Within ML-r2SCAN + spin-orbit coupling, monoclinic Cl6CsK2Tl3 (#12) is found to have a magnitude of the valence-band spin splitting of 0.0 meV.

monoclinic C17H40Cl8O10 (#5) was studied in ML-r2SCAN + spin-orbit coupling, where its magnitude of the valence-band spin splitting equals 0.1 meV.